| Formula | Method | Remark | Result |
|---|---|---|---|
| β-Al<sub>0.5</sub>In<sub>0.5</sub>GaO<sub>3</sub>/β-Al<sub>0.75</sub>Ga<sub>1.25</sub>O<sub>3</sub> heterojunction on a (−201) β-Ga<sub>2</sub>O<sub>3</sub> substrate | an ML model of a dielectric-dependent hybrid with spin–orbit coupling | this method failed a lab check | band offset CBM(β-Al<sub>0.75</sub>Ga<sub>1.25</sub>O<sub>3</sub>) − CBM(β-Al<sub>0.5</sub>In<sub>0.5</sub>GaO<sub>3</sub>) 0.48 eV |
| PbSnO<sub>3</sub>/LaLu<sub>0.75</sub>Y<sub>0.25</sub>O<sub>3</sub> heterojunction on a (001) Sr<sub>0.5</sub>Pb<sub>0.5</sub>SnO<sub>3</sub> substrate | an ML model of a dielectric-dependent hybrid with spin–orbit coupling | this method failed a lab check | band offset CBM(LaLu<sub>0.75</sub>Y<sub>0.25</sub>O<sub>3</sub>) − CBM(PbSnO<sub>3</sub>) 3.41 eV |
| SrSn<sub>0.75</sub>Ti<sub>0.25</sub>O<sub>3</sub>/PbZrO<sub>3</sub> heterojunction on a (001) PbTiO<sub>3</sub> substrate | an ML model of a dielectric-dependent hybrid with spin–orbit coupling | this method failed a lab check | band offset CBM(PbZrO<sub>3</sub>) − CBM(SrSn<sub>0.75</sub>Ti<sub>0.25</sub>O<sub>3</sub>) -0.68 eV |
| β-Al<sub>1.25</sub>In<sub>0.25</sub>Ga<sub>0.5</sub>O<sub>3</sub>/β-AlIn<sub>0.5</sub>Ga<sub>0.5</sub>O<sub>3</sub> heterojunction on a (010) β-Al<sub>0.5</sub>Ga<sub>1.5</sub>O<sub>3</sub> substrate | an ML model of a dielectric-dependent hybrid with spin–orbit coupling | this method failed a lab check | band offset CBM(β-AlIn<sub>0.5</sub>Ga<sub>0.5</sub>O<sub>3</sub>) − CBM(β-Al<sub>1.25</sub>In<sub>0.25</sub>Ga<sub>0.5</sub>O<sub>3</sub>) -0.78 eV |
| KNbO<sub>3</sub>/PbHf<sub>0.5</sub>Sn<sub>0.5</sub>O<sub>3</sub> heterojunction on a (001) SrZr<sub>0.5</sub>Ti<sub>0.5</sub>O<sub>3</sub> substrate | an ML model of a dielectric-dependent hybrid with spin–orbit coupling | this method failed a lab check | band offset CBM(PbHf<sub>0.5</sub>Sn<sub>0.5</sub>O<sub>3</sub>) − CBM(KNbO<sub>3</sub>) 0.98 eV |
| β-Al<sub>0.75</sub>Ga<sub>1.25</sub>O<sub>3</sub>/β-AlIn<sub>0.5</sub>Ga<sub>0.5</sub>O<sub>3</sub> heterojunction on a (010) β-Ga<sub>2</sub>O<sub>3</sub> substrate | an ML model of a dielectric-dependent hybrid with spin–orbit coupling | this method failed a lab check | band offset CBM(β-AlIn<sub>0.5</sub>Ga<sub>0.5</sub>O<sub>3</sub>) − CBM(β-Al<sub>0.75</sub>Ga<sub>1.25</sub>O<sub>3</sub>) -0.74 eV |
| KNbO<sub>3</sub>/Sr<sub>0.5</sub>Pb<sub>0.5</sub>HfO<sub>3</sub> heterojunction on a (001) Ba<sub>0.5</sub>Sr<sub>0.5</sub>Hf<sub>0.75</sub>Ti<sub>0.25</sub>O<sub>3</sub> substrate | an ML model of a dielectric-dependent hybrid with spin–orbit coupling | this method failed a lab check | band offset CBM(Sr<sub>0.5</sub>Pb<sub>0.5</sub>HfO<sub>3</sub>) − CBM(KNbO<sub>3</sub>) 2.02 eV |
| BiLu0.25Al0.75O3/KNbO3 heterostructure on a (001) KTa0.5Sb0.5O3 substrate | an ML model of a dielectric-dependent hybrid with spin–orbit coupling | this method failed a lab check | band offset CBM(KNbO<sub>3</sub>) − CBM(BiAl<sub>0.75</sub>Lu<sub>0.25</sub>O<sub>3</sub>) -0.61 eV |
| NaTaO3/BaZr0.5Ti0.5O3 on PbGeO3(001) | an ML model of a dielectric-dependent hybrid with spin–orbit coupling | this method failed a lab check | band offset CBM(BaZr<sub>0.5</sub>Ti<sub>0.5</sub>O<sub>3</sub>) − CBM(NaTaO<sub>3</sub>) 0.00 eV |
| Ca0.5Pb0.5TiO3/KTa0.5Nb0.5O3 on SrTiO3(001) | an ML model of a dielectric-dependent hybrid with spin–orbit coupling | this method failed a lab check | band offset CBM(KTa<sub>0.5</sub>Nb<sub>0.5</sub>O<sub>3</sub>) − CBM(Ca<sub>0.5</sub>Pb<sub>0.5</sub>TiO<sub>3</sub>) -0.38 eV |
| SrZrO<sub>3</sub>/Ba<sub>0.5</sub>Ca<sub>0.5</sub>Sn<sub>0.25</sub>Ge<sub>0.75</sub>O<sub>3</sub> heterojunction on a (001) Sr<sub>0.5</sub>Ca<sub>0.5</sub>HfO<sub>3</sub> substrate | an ML model of a dielectric-dependent hybrid with spin–orbit coupling | this method failed a lab check | band offset CBM(Ba<sub>0.5</sub>Ca<sub>0.5</sub>Sn<sub>0.25</sub>Ge<sub>0.75</sub>O<sub>3</sub>) − CBM(SrZrO<sub>3</sub>) -3.11 eV |
| SrHf0.25Ti0.75O3/KTa0.5Nb0.5O3 on GdScO3(001) | an ML model of a dielectric-dependent hybrid with spin–orbit coupling | this method failed a lab check | band offset CBM(KTa<sub>0.5</sub>Nb<sub>0.5</sub>O<sub>3</sub>) − CBM(SrHf<sub>0.25</sub>Ti<sub>0.75</sub>O<sub>3</sub>) -0.49 eV |
| β-AlIn<sub>0.25</sub>Ga<sub>0.75</sub>O<sub>3</sub>/β-Al<sub>1.25</sub>In<sub>0.5</sub>Ga<sub>0.25</sub>O<sub>3</sub> heterojunction on a (010) β-Ga<sub>2</sub>O<sub>3</sub> substrate | an ML model of a dielectric-dependent hybrid with spin–orbit coupling | this method failed a lab check | band offset CBM(β-Al<sub>1.25</sub>In<sub>0.5</sub>Ga<sub>0.25</sub>O<sub>3</sub>) − CBM(β-AlIn<sub>0.25</sub>Ga<sub>0.75</sub>O<sub>3</sub>) -0.22 eV |
| β-Al<sub>1.5</sub>Ga<sub>0.5</sub>O<sub>3</sub>/β-AlGaO<sub>3</sub> heterojunction on a (001) β-Al<sub>1.25</sub>Ga<sub>0.75</sub>O<sub>3</sub> substrate | an ML model of a dielectric-dependent hybrid with spin–orbit coupling | this method failed a lab check | band offset CBM(β-AlGaO<sub>3</sub>) − CBM(β-Al<sub>1.5</sub>Ga<sub>0.5</sub>O<sub>3</sub>) -0.41 eV |
| LaAl<sub>0.75</sub>Sc<sub>0.25</sub>O<sub>3</sub>/Ba<sub>0.5</sub>Pb<sub>0.5</sub>Zr<sub>0.75</sub>Ti<sub>0.25</sub>O<sub>3</sub> heterojunction on a (001) AgNbO<sub>3</sub> substrate | an ML model of a dielectric-dependent hybrid with spin–orbit coupling | this method failed a lab check | band offset CBM(Ba<sub>0.5</sub>Pb<sub>0.5</sub>Zr<sub>0.75</sub>Ti<sub>0.25</sub>O<sub>3</sub>) − CBM(LaAl<sub>0.75</sub>Sc<sub>0.25</sub>O<sub>3</sub>) -1.82 eV |
| CaHfO<sub>3</sub>/PbZrO<sub>3</sub> heterojunction on a (001) SrTiO<sub>3</sub> substrate | an ML model of a dielectric-dependent hybrid with spin–orbit coupling | this method failed a lab check | band offset CBM(PbZrO<sub>3</sub>) − CBM(CaHfO<sub>3</sub>) -2.33 eV |
| BiLuO<sub>3</sub>/BaSnO<sub>3</sub> heterojunction on a (001) KTaO<sub>3</sub> substrate | an ML model of a dielectric-dependent hybrid with spin–orbit coupling | this method failed a lab check | band offset CBM(BaSnO<sub>3</sub>) − CBM(BiLuO<sub>3</sub>) -1.76 eV |
| β-Al1.25Ga0.75O3/β-In0.25Ga1.75O3 on β-Ga2O3(001) | an ML model of a dielectric-dependent hybrid with spin–orbit coupling | this method failed a lab check | band offset CBM(β-In<sub>0.25</sub>Ga<sub>1.75</sub>O<sub>3</sub>) − CBM(β-Al<sub>1.25</sub>Ga<sub>0.75</sub>O<sub>3</sub>) -1.26 eV |
| β-In0.25Ga1.75O3/β-Al0.75Ga1.25O3 on β-Al0.5Ga1.5O3(010) | an ML model of a dielectric-dependent hybrid with spin–orbit coupling | this method failed a lab check | band offset CBM(β-Al<sub>0.75</sub>Ga<sub>1.25</sub>O<sub>3</sub>) − CBM(β-In<sub>0.25</sub>Ga<sub>1.75</sub>O<sub>3</sub>) 1.07 eV |
| PbZr<sub>0.25</sub>Sn<sub>0.75</sub>O<sub>3</sub>/LaGa<sub>0.25</sub>Sc<sub>0.75</sub>O<sub>3</sub> heterojunction on a (001) SrTiO<sub>3</sub> substrate | an ML model of a dielectric-dependent hybrid with spin–orbit coupling | this method failed a lab check | band offset CBM(LaGa<sub>0.25</sub>Sc<sub>0.75</sub>O<sub>3</sub>) − CBM(PbZr<sub>0.25</sub>Sn<sub>0.75</sub>O<sub>3</sub>) 2.49 eV |
| KTaO<sub>3</sub>/SrZrO<sub>3</sub> heterojunction on a (001) CaHf<sub>0.75</sub>Ge<sub>0.25</sub>O<sub>3</sub> substrate | an ML model of a dielectric-dependent hybrid with spin–orbit coupling | this method failed a lab check | band offset CBM(SrZrO<sub>3</sub>) − CBM(KTaO<sub>3</sub>) 1.86 eV |
| β-Al<sub>0.5</sub>In<sub>0.25</sub>Ga<sub>1.25</sub>O<sub>3</sub>/β-AlIn<sub>0.25</sub>Ga<sub>0.75</sub>O<sub>3</sub> heterojunction on a (001) β-AlGaO<sub>3</sub> substrate | an ML model of a dielectric-dependent hybrid with spin–orbit coupling | this method failed a lab check | band offset CBM(β-AlIn<sub>0.25</sub>Ga<sub>0.75</sub>O<sub>3</sub>) − CBM(β-Al<sub>0.5</sub>In<sub>0.25</sub>Ga<sub>1.25</sub>O<sub>3</sub>) 0.37 eV |
| BaZrO3/NaTa0.5Sb0.5O3 on La0.5Y0.5AlO3(001) | an ML model of a dielectric-dependent hybrid with spin–orbit coupling | this method failed a lab check | band offset CBM(NaTa<sub>0.5</sub>Sb<sub>0.5</sub>O<sub>3</sub>) − CBM(BaZrO<sub>3</sub>) -0.01 eV |
| PbZrO<sub>3</sub>/KTaO<sub>3</sub> heterojunction on a (001) Ba<sub>0.5</sub>Sr<sub>0.5</sub>ZrO<sub>3</sub> substrate | an ML model of a dielectric-dependent hybrid with spin–orbit coupling | this method failed a lab check | band offset CBM(KTaO<sub>3</sub>) − CBM(PbZrO<sub>3</sub>) -0.60 eV |
| PbSn0.75Ti0.25O3/Ba0.5Sr0.5Sn0.75Ge0.25O3 on LSAT(001) | an ML model of a dielectric-dependent hybrid with spin–orbit coupling | this method failed a lab check | band offset CBM(Ba<sub>0.5</sub>Sr<sub>0.5</sub>Sn<sub>0.75</sub>Ge<sub>0.25</sub>O<sub>3</sub>) − CBM(PbSn<sub>0.75</sub>Ti<sub>0.25</sub>O<sub>3</sub>) -0.93 eV |
| LaGaO<sub>3</sub>/PbTiO<sub>3</sub> heterojunction on a (001) BaTiO<sub>3</sub> substrate | an ML model of a dielectric-dependent hybrid with spin–orbit coupling | this method failed a lab check | band offset CBM(PbTiO<sub>3</sub>) − CBM(LaGaO<sub>3</sub>) -1.95 eV |
| SrZr<sub>0.75</sub>Hf<sub>0.25</sub>O<sub>3</sub>/SrZrO<sub>3</sub> heterojunction on a (001) KTaO<sub>3</sub> substrate | an ML model of a dielectric-dependent hybrid with spin–orbit coupling | this method failed a lab check | band offset CBM(SrZrO<sub>3</sub>) − CBM(SrZr<sub>0.75</sub>Hf<sub>0.25</sub>O<sub>3</sub>) -0.07 eV |
| Sr<sub>0.5</sub>Ca<sub>0.5</sub>TiO<sub>3</sub>/La<sub>0.5</sub>Y<sub>0.5</sub>Sc<sub>0.5</sub>In<sub>0.5</sub>O<sub>3</sub> heterojunction on a (001) La<sub>0.5</sub>Y<sub>0.5</sub>ScO<sub>3</sub> substrate | an ML model of a dielectric-dependent hybrid with spin–orbit coupling | this method failed a lab check | band offset CBM(La<sub>0.5</sub>Y<sub>0.5</sub>Sc<sub>0.5</sub>In<sub>0.5</sub>O<sub>3</sub>) − CBM(Sr<sub>0.5</sub>Ca<sub>0.5</sub>TiO<sub>3</sub>) 2.66 eV |
| Sr<sub>0.5</sub>Pb<sub>0.5</sub>SnO<sub>3</sub>/BaTiO<sub>3</sub> heterojunction on a (001) LaAl<sub>0.5</sub>Y<sub>0.5</sub>O<sub>3</sub> substrate | an ML model of a dielectric-dependent hybrid with spin–orbit coupling | this method failed a lab check | band offset CBM(BaTiO<sub>3</sub>) − CBM(Sr<sub>0.5</sub>Pb<sub>0.5</sub>SnO<sub>3</sub>) -0.40 eV |
| Ba<sub>0.5</sub>Sr<sub>0.5</sub>HfO<sub>3</sub>/La<sub>0.5</sub>Bi<sub>0.5</sub>In<sub>0.5</sub>Y<sub>0.5</sub>O<sub>3</sub> heterojunction on a (001) BaZrO<sub>3</sub> substrate | an ML model of a dielectric-dependent hybrid with spin–orbit coupling | this method failed a lab check | band offset CBM(La<sub>0.5</sub>Bi<sub>0.5</sub>In<sub>0.5</sub>Y<sub>0.5</sub>O<sub>3</sub>) − CBM(Ba<sub>0.5</sub>Sr<sub>0.5</sub>HfO<sub>3</sub>) -0.77 eV |
| BaHf0.25Ti0.75O3/PbHfO3 on Sr0.5Ca0.5TiO3(001) | an ML model of a dielectric-dependent hybrid with spin–orbit coupling | this method failed a lab check | band offset CBM(PbHfO<sub>3</sub>) − CBM(BaHf<sub>0.25</sub>Ti<sub>0.75</sub>O<sub>3</sub>) 0.37 eV |
| CaSnO<sub>3</sub>/Ba<sub>0.5</sub>Sr<sub>0.5</sub>ZrO<sub>3</sub> heterojunction on a (001) La<sub>0.5</sub>Bi<sub>0.5</sub>InO<sub>3</sub> substrate | an ML model of a dielectric-dependent hybrid with spin–orbit coupling | this method failed a lab check | band offset CBM(Ba<sub>0.5</sub>Sr<sub>0.5</sub>ZrO<sub>3</sub>) − CBM(CaSnO<sub>3</sub>) 1.36 eV |